Neural-network predictions for possibly hypothetical materials (not calculations)

- TiZnAg2Te2S2 (I-4m2): ML-HSE predicted energy band gap 1.3 eV